Approximate values: calculated results with some random noise added.

Based on approximate hybrid DFT (HSE06), the site energy w.r.t. the main interface site (substitutional, 1st Si atomic layer) for the Si0.5Ge0.5/Si(001) heterostructure with an interfacial Ge or Si atom replaced by S (1.69 x 10^14 cm^-2) (remark: the alloy is an ordered stand-in) is estimated at about 0.03 eV.
Next is nitrogen substituted for arsenic or phosphorus at the interface between In0.5Ga0.5As and the InP(001) substrate (1.43 x 10^14 cm^-2), where approximate hybrid DFT (HSE06) puts the energy to move the impurity from the main interface site to the P site in the fourth atomic layer of InP at about 0.0 eV.
Based on approximate DFT (r2SCAN), the energy for Ge-site substitution in the third atomic layer of Ge with respect to the main interfacial site for Zn in place of Ge or Si at the interface of Si0.5Ge0.5 on Ge(001) (1.55×10¹⁴ per cm²) (remark: the alloy is an ordered stand-in) is estimated at -0.02 eV.
At the approximate DFT (r2SCAN) level, the relative energy when substituting for Ge in the first Si0.25Ge0.75 atomic layer (main interface site = 0) for N in place of Ge or Si at the interface of Ge on Si0.25Ge0.75(001) (1.59×10¹⁴ per cm²) (remark: another sort of site lies lower; the alloy is an ordered stand-in) is about 0.0 eV.
Checked the approximate DFT (r2SCAN) energy for P-site substitution in the second InP atomic layer with respect to the main interfacial site for antimony substituted for arsenic or phosphorus at the interface between In0.5Al0.5As and the InP(001) substrate (1.43 x 10^14 cm^-2) and got 0.00 eV.
If approximate DFT (r2SCAN) is used for the C-on-As substitutional defect at the interface of Al0.25Ga0.75As on (001)-oriented GaAs (1.56 x 10^14 cm^-2), the resulting E_rel (As site, GaAs interior, main interface site = 0) is 0.1 eV.
Method: approximate DFT (r2SCAN); property: E(Ge site, interior of Ge) − E(main interface site); structure: In replacing Ge or Si at the interface between Ge and the Si(110) substrate (1.59 x 10^14 cm^-2); value: 0.00 eV.
